Approximate values from a learned model for known or invented materials (not first-principles results).

crystal, symmetry, case, functional, remark, result
orthorhombic SnZn2O4, Imma, "nickel-on-tin substitution, at the allowed chemical potentials that minimize its formation energy", ML-r²SCAN with HSE06 band edges, further charges may be stable, energy of defect formation with the Fermi level at the gap centre 1.6 eV
trigonal ThNaKF6, P-3, temperature: 300 K, ML-DFT (r2SCAN), -, κL (isotopically pure) 1.4 W m⁻¹ K⁻¹
orthorhombic IrHfTe3, Pca2_1, -, ML-DFT (r2SCAN), -, bulk elastic modulus 37 GPa
triclinic Ga2CaSr3N6O22, P-1, -, ML-DFT (r2SCAN), -, rigidity modulus 23 GPa